ML-r²SCAN predicts that a neutral vacancy on the Nb sublattice in hexagonal Mn8Nb3CrSi4 (space group P6/mmm) (Nb-rich chemical potentials) has a change in total magnetic moment of 0.70 μB. ML-r2SCAN+rVV10 predicts that tetragonal Sr3ZnO (space group P4/mmm) has an A^U of 0.32. ML-r2SCAN+rVV10 predicts that cubic gallium nitride (100) covered by Ni2In3(0001) has an interface dipole potential of -2.45 eV. ML-r2SCAN+rVV10 gives (C2H5)4(P4O12) (space group P-1) a T_Debye of 331 K. ML-r2SCAN shifted to the HSE06 gap gives monoclinic CsAlSi3O8 (space group P21) a n(589 nm) of 1.54. ML-r²SCAN gives orthorhombic CoIr (space group Pmma) an ε″ (interband, 3 eV) of 21.4. ML-r2SCAN with HSE06 band edges predicts that a P-on-Ta antisite defect in monoclinic TaPO5 (space group P21/c) (growth conditions most conducive to defect formation) (remark: further charges may be stable) has a ΔEf(q = 0) with the Fermi energy at the VBM of 1.66 eV. ML-r²SCAN gives tetragonal Ti2MnIr2NiAl2 (space group P-4m2) an ε″ (interband, 2 eV) of 21.3. ML-r2SCAN+rVV10 predicts that triclinic C6H4SnCl2O5 (space group P-1) has a stiffness coefficient c11 of 27 GPa. ML-r²SCAN gives Fe4MgCu (space group P4/mmm) a stiffness coefficient c11 of 171 GPa. ML-r²SCAN gives VCuGeAl (space group P4mm) a cohesive energy per atom of 4.19 eV/atom. ML-r²SCAN predicts that Pb16Mn15TcO48 (space group I4mm) has an energy advantage of parallel spin alignment over the best alternative arrangement of -10 meV per magnetic atom. ML-r2SCAN+U gives monoclinic Cu2O(SiO3) (space group C2/m) a predicted lowest direct bandgap of 2.07 eV. ML-r²SCAN gives tetragonal Ti4YGa8 (space group I4/mmm) a crystallographic density Dx of 6.45 g/cm^3. ML-r²SCAN gives trigonal NaAcFeH6 (space group P3m1) an E(VB) − E(VB−1) of 0.022 eV. ML-r²SCAN predicts that Ba3Pd7B2 (space group P-4m2) has a root mean square (RMS) electron velocity on the Fermi surface of 3.98 ×10⁵ m/s.